Estimates, from a fitted model

For each compound: ML-estimated band gap [electronvolts]; ML-estimated T_m [kelvin]; ML-estimated formation enthalpy [eV/atom]
AgCu3TiS4: 1.65, 1200, -0.67
Fe3Ag3Sn2S8: 1.19, 1100, -0.45
Al0.91Ga0.09P: 2.48, 2100, -0.77
Sc0.06Y1.94N3: 1.79, 1900, -1.45
Al0.35In0.65P: 2.20, 1400, -0.49
Nb0.15Sb0.85O2 (C2/c): 3.18, 1400, -1.74
I0.56BiF0.44: 0.46, 660, -0.80
PFeO: 0.51, 1500, -1.23
BrCl3Re: 1.35, 540, -0.72
Cs2KSbCl6: 3.19, 820, -1.76
Sr2MgB1.8Bi0.2O6: 4.65, 1600, -3.03
Mn1.39Mg0.61As: 1.02, 1400, -0.43
AgGa0.73Al0.27Se2: 2.00, 1100, -0.57
K3Na0.75Rb0.25Sn3Se8: 2.17, 840, -0.88
Mn2SeS: 2.92, 1600, -0.91
PbTe0.77Se0.23: 0.25, 1200, -0.39
HfAg4Se4: 1.40, 1100, -0.55
CsPb2I5 (I4/mcm): 2.60, 710, -0.89
SrYAgSe3: 2.23, 1500, -1.71
LiAg3VSe4: 1.36, 990, -0.53
Nb2Tl3CuS12: 1.23, 920, -0.56
Ga1.2Cu0.8S2.5: 1.93, 1300, -0.77
ErS3: 2.13, 1400, -1.54
Tb3V0.02Ta0.98O7: 4.03, 2400, -3.69
Cu2PN3: 2.61, 1300, -0.05
Yb1.88Sc0.12Mo2O7: 0.87, 1900, -2.82
HfS0.18Se1.82: 1.16, 1600, -1.50
Rb2GeTe3: 1.20, 830, -0.75
Al2Se4S11: 2.17, 520, -0.36
B0.95Ga0.05H3 (R-3c): 6.96, 230, 0.03
Mo0.9Re0.1O2: 0.82, 1800, -1.97
CoCe2S4 (I-43d): 1.25, 1700, -1.89